Surrogate-model predictions

compound  symmetry  system  functional  remark  result
wurtzite GaN  -  Gaᵢ-Gaᵢ pair  estimated HSE06  shallow levels aren't counted  (+5/+4) thermodynamic transition level above the valence band edge 0.84 eV
anatase TiO2  I41/amd  Ba on Ti's site next to In on Ti's site  estimated HSE06  -  complex binding energy for (Ba(Ti)–In(Ti))⁻¹ from Ba(Ti)⁰ + In(Ti)⁻¹ (positive means attraction) 0.28 eV
zinc-blende SiGe  -  C(Ge)-Pt(Ge) pair, an ordered alloy  ML-estimated HSE06  shallow levels aren't counted  (0/-1) thermodynamic transition level above the valence band edge 0.66 eV
BN  F-43m  Be on B's site next to Ca on B's site  surrogate HSE06  -  complex binding energy for (Be(B)–Ca(B))⁻¹ from Be(B)⁻¹ + Ca(B)⁰ (positive means attraction) 0.34 eV
2H-WSe2  P63/mmc  Mo on W's site next to Mo on W's site  surrogate HSE06  -  complex binding energy for neutral defects (positive means attraction) -0.16 eV
Al2O3  C2/m  F migration by the interstitial mechanism, θ-phase, charge +1  surrogate r²SCAN  -  migration barrier 1.21 eV
HfZrO₄  Pc, monoclinic  B(Hf)-Si(Hf) pair, an ordered alloy  estimated HSE06  shallow levels aren't counted  (0/-1) thermodynamic transition level below the conduction band edge 4.4 eV
β-Si₃N₄  -  pair made of an oxygen-on-nitrogen substitution and an interstitial vanadium atom  ML-HSE06  shallow levels aren't counted  (+1/0) thermodynamic transition level above the valence band edge 3.09 eV
zinc-blende InP  -  Lu(In)-Nb(In) pair  surrogate HSE06  shallow levels aren't counted  (+2/+1) thermodynamic transition level below the conduction band edge 0.6 eV
zinc-blende ZnS  F4̄3m, cubic  Ca(Zn)-Cd(Zn) pair  estimated HSE06  shallow levels aren't counted  (+1/0) thermodynamic transition level above the valence band edge 0.15 eV
baddeleyite (ZrO₂)  -  K(Zr)-Mg(Zr) pair  ML-predicted HSE06  -  complex binding energy for (K(Zr)–Mg(Zr))⁻¹ from K(Zr)⁻¹ + Mg(Zr)⁰ (positive means attraction) 1.64 eV
GaSb  F4̄3m, cubic  titanium diffusing interstitially, zinc-blende, q=0  estimated HSE06  -  migration barrier 1.14 eV